Task: estimate the ML-r²SCAN result for ordered CaCu$_2$In$_{0.5}$Al$_{1.5}$ (P-4m2).
Answer: predicted energy gap 0.00 eV

Q: What does ML-PBEsol give for the (20-27) surface of V4WS8 (P63/mmc)?
A: The surface energy σ is 1.11 J/m2.

Task: estimate the ML-r²SCAN result for amorphous La$_{25.7}$Si$_{5.9}$Ta$_{5.1}$O$_{63.2}$ (remark: a learned potential made the glass).
Answer: low-frequency dielectric constant 21.4

Task: estimate the ML-r²SCAN result for the Ti host with Sb solute at T = 600 K.
Answer: free energy of solute segregation to grain boundaries -0.31 eV

Q: What does ML-r2SCAN+rVV10 give for a (101)-oriented Mg$_2$InTlI$_6$ surface (P2$_1$/m)?
A: The surface energy σ is 0.20 J/m2.

Q: What does ML-r²SCAN give for amorphous La53Si33Sc14 oxide (remark: a learned potential made the glass)?
A: The per-atom formation energy is -3.47 eV per atom.

Task: estimate the ML-r2SCAN on a learned potential's paths result for Tl migration by the interstitial mechanism in SrLaTl2 (P4/mmm) (path: the easiest).
Answer: diffusion energy barrier 0.20 eV

Q: What does ML-r²SCAN give for the (10-12) surface of NaLi2AcAs2 (P-3m1)?
A: The ionisation energy is 3.66 eV.

Task: estimate the ML-r2SCAN with HSE06 band edges result for the Ca$_5$Sb$_3$/Si (110) metal-semiconductor junction, with S segregation (remark: this method failed a lab check).
Answer: n-type Schottky barrier 0.55 eV

Task: estimate the ML-r2SCAN+rVV10 with HSE06 band edges result for Cmce CoGe2(110) on Ia-3 Gd2O3(110) (remark: this method failed a lab check; 4f levels left out).
Answer: n-type Schottky barrier 1.90 eV

Q: What does ML-r²SCAN give for Ti$_2$MnCoIr$_2$Ga$_2$ (P-4m2)?
A: The shear modulus μ is 78 GPa.

Task: estimate the ML-r²SCAN result for Lu$_2$(SO$_4$)$_3$ (R-3c).
Answer: electron effective mass m* 1.06 m_0